# Properties predicted by machine learning for real and hypothetical materials (not calculations)

With ML-DFT (r2SCAN), we obtain for W₃Ti/a-Al₂O₃ (remark: a learned potential made the glass; this method failed a lab check) an effective work function of 3.9 eV.